Estimates, from a fitted model

Columns: ML-estimated thermal conductivity [W/(m K)]; ML-estimated melting point [kelvin]; ML-estimated Debye temperature θ_D [K]; ML-estimated average atomic volume [Å³]
TmAgS2 1.12, 1500, 220, 22
BaNa4O3 2.92, 1300, 370, 16.5
W3MoHg6Tm6O24 1.18, 1500, 270, 14.0
LiGa2AgS4 1.86, 1200, 300, 21
ZnSnP0.46As1.54 2.80, 1100, 290, 24
Si3N2.968I0.742O0.22 8.1, 1600, 470, 16.2
Li1.88Na0.12MoO4 2.61, 1100, 410, 13.1
Ca5Ga2Sb6 (space group Pbam) 1.42, 1300, 240, 29
Zn0.3Cu0.7O 5.00, 1400, 360, 10.4
ScLaRbP2HO9 2.06, 1500, 450, 13.3
Mg0.42Fe0.58S 2.52, 1500, 350, 17.4
Fe5Ho3O12 5.4, 1900, 500, 11.8
GaBi3PtO8 1.36, 1300, 290, 13.7
CuCo0.2Sn1.8S4 1.28, 1000, 270, 21
ZnAu3P7 3.57, 1100, 300, 18.7
NaZnSe3 0.85, 760, 200, 25